Estimated by a model fitted to DFT

crystal  method  remark  result
orthorhombic RuGa2(010) covered by tetragonal MgF2(100)  surrogate r2SCAN+rVV10  -  work per unit area to separate the interface into two free surfaces 0.37 J/m²
cubic Ti3InN(111) covered by hexagonal Ti5Si3(10-10)  surrogate r2SCAN+rVV10  -  work per unit area to separate the interface into two free surfaces 3.71 J/m²
cubic RhSi(110) covered by cubic ZrIr3(100)  surrogate r2SCAN+rVV10  -  work per unit area to separate the interface into two free surfaces 4.61 J/m²
tetragonal Mo5Ge3(101) covered by tetragonal Nb5Si3(101)  surrogate r2SCAN+rVV10  -  work per unit area to separate the interface into two free surfaces 5.05 J/m²
tetragonal In(001) covered by tetragonal HfSiS(001)  surrogate r2SCAN+rVV10  -  work per unit area to separate the interface into two free surfaces 0.42 J/m²
tetragonal Bi2MgO6(100) covered by cubic ZrRu(100)  surrogate r2SCAN+rVV10  this method failed a lab check: work of separation  work per unit area to separate the interface into two free surfaces 7.02 J/m²
P21/m Zn3Mo2O9(101) on P63mc CdS(11-20)  surrogate r2SCAN+rVV10  -  work per unit area to separate the interface into two free surfaces 0.51 J/m²
Pmc21 AlGaN2(010) [wurtzite (10-10)] on C2/c BiVO4(110)  surrogate r2SCAN+rVV10  -  work per unit area to separate the interface into two free surfaces 1.04 J/m²
cubic CaTe(100) covered by cubic ScAuSn(100)  surrogate r2SCAN+rVV10  -  work per unit area to separate the interface into two free surfaces 1.22 J/m²
Fm-3m SrO(100) on R-3c PrAlO3(11-20)  surrogate r2SCAN+rVV10  -  work per unit area to separate the interface into two free surfaces 0.93 J/m²
Pm-3m ScRh3(100) on R-3m CuRhO2(01-12)  surrogate r2SCAN+rVV10  this method failed a lab check: work of separation  work per unit area to separate the interface into two free surfaces 3.13 J/m²
hexagonal WSe2(0001) covered by rhombohedral RbDyS2(10-14)  surrogate r2SCAN+rVV10  -  work per unit area to separate the interface into two free surfaces 0.37 J/m²
trigonal ZrTe2(0001) covered by cubic Na(110)  surrogate r2SCAN+rVV10  -  work per unit area to separate the interface into two free surfaces 0.99 J/m²
hexagonal Ta2AlC(0001) covered by cubic TmIn3(110)  surrogate r2SCAN+rVV10  -  work per unit area to separate the interface into two free surfaces 3.16 J/m²
CuZn(110) deposited on MgCO3(10−14) (calcite type)  surrogate r2SCAN+rVV10  this method failed a lab check: a work of adhesion's change between two substrates  reversible work per unit area to separate the interface into two free surfaces 0.46 J/m²
tetragonal AuBr(001) covered by hexagonal AgCoO2(0001)  surrogate r2SCAN+rVV10  -  work per unit area to separate the interface into two free surfaces 0.78 J/m²
tetragonal LaCuOSe(101) covered by tetragonal Hf5Te4(110)  surrogate r2SCAN+rVV10  this method failed a lab check: work of separation  work per unit area to separate the interface into two free surfaces 0.78 J/m²
P-62m TaN(10-10) on I4/m Ba2CaWO6(101)  surrogate r2SCAN+rVV10  this method failed a lab check: work of separation  work per unit area to separate the interface into two free surfaces 2.82 J/m²
Fm-3m Cu(111) on I4/mcm Zr2Ni(211)  surrogate r2SCAN+rVV10  -  work per unit area to separate the interface into two free surfaces 3.46 J/m²
cubic Nb(110) covered by hexagonal YGa2(11-20)  surrogate r2SCAN+rVV10  -  work per unit area to separate the interface into two free surfaces 3.08 J/m²
hexagonal Zn(0001) covered by tetragonal MoB(001)  surrogate r2SCAN+rVV10  -  work per unit area to separate the interface into two free surfaces 2.51 J/m²
tetragonal MgSiAs2(101) covered by cubic BaSnO3(110)  surrogate r2SCAN+rVV10  -  work per unit area to separate the interface into two free surfaces 1.48 J/m²
Pn-3m Ag2O(110) on P63mc BeO(11-20)  surrogate r2SCAN+rVV10  -  work per unit area to separate the interface into two free surfaces 0.94 J/m²
hexagonal CdS(10-10) covered by hexagonal WC(10-11)  surrogate r2SCAN+rVV10  this method failed a lab check: work of separation  work per unit area to separate the interface into two free surfaces 1.69 J/m²